Surrogate-model predictions for known or invented materials.

Zr4FeSn3 [P4/mmm, tetragonal]
functional: ML-r2SCAN
maximum ρλ over the transport axes: 40.4 ×10⁻¹⁶ Ω m²